These calculated values have been blurred a little, so none is exact

* fluorite CaF2, nearest-neighbor pair of a F interstitial and Na in place of one Ca atom: approximate HSE06 transition level above valence band (-1/-2) 2.65 eV
* InGaZnO4 (P2/m), Sn on Ga's site next to W on In's site, an ordered alloy: approximate HSE06 (remark: Sn_Ga–W_In(+2) can rearrange into a lower defect) complex binding energy, Sn_Ga(+1) + W_In(+1) → Sn_Ga–W_In(+2) -0.38 eV